# ML estimates (not calculations)

With ML-r2SCAN, we obtain for BiCuMo2Se8 in P1, triclinic a shear modulus of 14.7 GPa.
With ML-G0W0 with spin-orbit coupling, we obtain for Rb4La4Nb7CoO28 in Cm an estimated band gap of 2.20 eV.
Calculations on Bi3SeBr7 in P3m1, trigonal with ML-r2SCAN+rVV10 yield an estimated band gap of 2.43 eV.
Calculations on Ba2MgCu3As4 in Cmmm, orthorhombic with ML-r2SCAN+rVV10 yield a bulk modulus of 68 GPa.
Calculations on Nb3Si2Te (40-1) in C2/m, monoclinic with ML-r2SCAN+rVV10 yield a surface energy of 1.29 J/m².
Calculations on amorphous Hf53Nb32B15 oxide with ML-r2SCAN with HSE06's shift (remark: a learned potential made the glass; this method failed a lab check) yield an estimated Tauc gap of 4.37 eV.
With ML-r2SCAN+rVV10, we obtain for C10H10N2O8 in P-1, triclinic a formation energy of -0.53 eV per atom.
Calculations on Sc2Nb2Ga2B6C3 in P-6m2, hexagonal with ML-r2SCAN yield a plasma frequency of 3.42 eV.
Calculations on YMg14Ti in Pm, monoclinic with ML-r2SCAN yield a bulk modulus of 41.4 GPa.
Calculations on K3LiZr2Te6 in C2/m, monoclinic with ML-r2SCAN+rVV10 yield an estimated band gap of 0.96 eV.
With ML-r2SCAN+rVV10, we obtain for BaZnSiS4 (100) in Ama2, orthorhombic a surface energy of 0.51 J/m².
With ML-HSE06, we obtain for substitutional In on the Cd site in BaCdSiSe4 in I222, orthorhombic (remark: further charges may be stable) a transition level above valence band (+1/0) of 2.16 eV.